{"compound": "glassy B₀.₈₃Ti₀.₁₇O₁.₅₈₅", "method": "ML-r2SCAN+rVV10", "remark": "a learned potential made the glass", "density [g/cm^3]": 2.23}
{"compound": "CaTiF6", "space_group": "Fm-3m", "method": "ML-HSE", "optical permittivity ε_opt": 1.97}
{"compound": "MgNiO₂ (011̄2) surface", "space_group": "R3̄m", "method": "an ML model of the study of adsorption in HSE06 (starting from r2SCAN's structures)", "HSE06 adsorption energy of F [eV]": 0.89}
{"compound": "Fm3̄m TbTe(100) contact to Fd3̄m Gd₂Sn₂O₇(110)", "method": "ML-r2SCAN+rVV10 with HSE06 band edges", "remark": "this method failed a lab check; 4f levels left out", "Ec − EF at the interface [eV]": 0.78}
{"compound": "Pd₂RhTe₆ (101) surface", "space_group": "C2/m", "method": "ML-r²SCAN", "work function [eV]": 5.00}
{"compound": "I4₁/amd YSi₂(103)/I4/mcm TlSe(211) interface", "method": "ML-r2SCAN+rVV10", "remark": "this method failed a lab check", "work of separation (WoS) [J m⁻²]": 0.88}
{"compound": "Fm3̄m Au(110) contact to Pnma BaSi₂O₅(100), fit 2", "method": "ML-r2SCAN+rVV10 with HSE06 band edges", "remark": "this method failed a lab check", "Ec − EF at the interface [eV]": 3.77}
{"compound": "TiNbInC", "space_group": "Pm", "method": "ML-r2SCAN+D4", "bulk modulus B [GPa]": 149}